Estimated by a model fitted to DFT

1. bixbyite In2O3 [Ia-3], Cl on O's site next to a vacancy of In: ML-predicted hybrid DFT (HSE06) (remark: shallow levels aren't counted) (+/0) defect level above the top of the valence band 1.78 eV
2. zinc-blende ZnSe, migration of the In_{Zn}–V_{Zn} pair, q = -1: surrogate DFT (r2SCAN) migration barrier 1.56 eV